Estimated by a model fitted to DFT

We ran estimated r2SCAN+rVV10 on the A15 Nb3Au(100)/cubic InP(100) interface (remark: this method failed a lab check: work of separation) and found that its work of separation is 3.3 J/m².
When the trigonal ZrS2(0001)/tetragonal InGaSb2(100) [zincblende (110)] interface is calculated with estimated r2SCAN+rVV10, the work of separation is 0.3 J/m².
We ran estimated r2SCAN+rVV10 on the CsCl-type NdZn(110)/tetragonal Ba2HfS4(110) interface (remark: this method failed a lab check: work of separation) and found that its work of separation is 1.2 J/m².
When the bcc Cs(100)/cubic InP(100) interface is calculated with estimated r2SCAN+rVV10 (remark: this method failed a lab check: work of separation), the work of separation is 0.9 J/m².